Machine-learning estimates for possibly hypothetical materials (not simulated directly)

We ran ML-r2SCAN+rVV10 with HSE06 band edges on H_S in Ba4SrMg3S8 in #164 (remark: further charges may be stable) and found that its (0/-) thermodynamic transition level above the valence band edge is 2.66 eV.

We ran ML-r2SCAN meta-GGA on the (10-12) surface of SrCu2AlSe4 in #164 and found that its E_surf is 0.28 J/m^2.

When Mg2MnWO6 in #146 is calculated with ML-r2SCAN meta-GGA, the predicted band gap is 1.71 eV.

We ran ML-r2SCAN+rVV10 with HSE06 band edges on the Nb(110)/ML HfS2 junction (remark: this method failed a lab check) and found that its n-SBH is 0.44 eV.

When Re vacancy in Na5ReO6 in C2/m (in the growth that favours it most) is calculated with ML-r2SCAN with HSE06 band edges (remark: further charges may be stable), the defect formation energy with E_F halfway between the VBM and CBM is 5.66 eV.

We ran ML-r2SCAN+rVV10 with HSE06 band edges on TiN(001)/KMgF3(110) and found that its n-SBH is 1.99 eV.

When NH4Ga4I5 in #81 is calculated with ML-r2SCAN meta-GGA, the clamped-ion permittivity ε_∞ computed with the r2SCAN functional is 5.11.

We ran ML-r2SCAN with HSE06 band edges on Mg_Al in cubic AlN in #216 (remark: further charges may be stable) and found that its (0/-) thermodynamic transition level above the valence band edge is 1.20 eV.